These calculated values have been blurred a little, so none is exact

Within approximate HSE06, the Zn_Al-V_N complex in wurtzite AlN is found to have a binding energy (positive if they attract) (Zn_Al(-1) + v_N(+2) → Zn_Al–v_N(+1)) of 1.88 eV.
Ga occupying one Si site in the first coordination shell of substitutional Sn on the Ge site in SiGe, ordered as zinc blende (the real alloy is random) was studied in approximate HSE06 (remark: Sn_Ge(0) can rearrange into a lower defect), where its neutral binding energy equals -0.04 eV.
Interstitial As atoms, q = +3 in bixbyite Y2O3 was studied in approximate r2SCAN, where its migration barrier (in all three dimensions) equals 1.97 eV.
La on the Hf sublattice paired with substitutional S on the O site at nearest-neighbour distance in baddeleyite-type HfO2 was studied in approximate HSE06 (remark: La_Hf–S_O(+5) may not be converged; the host may rearrange around La_Hf–S_O(+5); the host may rearrange around S_O(+6); S_O(+6) may not be converged; a level of La_Hf–S_O may be missing), where its binding energy (positive if they attract) (La_Hf(-1) + S_O(+6) → La_Hf–S_O(+5)) equals 2.05 eV.
Within approximate HSE06, an arsenic atom occupying a tellurium site next to arsenic in place of one tellurium atom in zinc-blende CdTe (remark: a lower state of As_Te–As_Te(-1) may be missing) is found to have a E(-1/-2) − E_VBM of 0.49 eV.
Within approximate r2SCAN, interstitial silicon diffusion in LaAlO3 (R-3c) (rhombohedral, charge +4) (remark: r2SCAN's barrier changed by +0.31 eV from the smaller supercell to the larger, so it may not be converged in the cell's size) is found to have a kinetic barrier to long-range diffusion (in all three dimensions) of 1.04 eV.
Within approximate HSE06, B on Ga's site next to N on As's site in zinc-blende GaAs (remark: B_Ga–N_As(-2) has rearranged away from the named sites) is found to have a pair binding energy at total charge -2 of 0.33 eV.
Within approximate HSE06, a single C atom replacing O and a single Ge atom replacing In side by side in bixbyite In2O3 (Ia-3) is found to have a binding energy for C_O(+2) + Ge_In(+1) → C_O–Ge_In(+3) of 0.89 eV.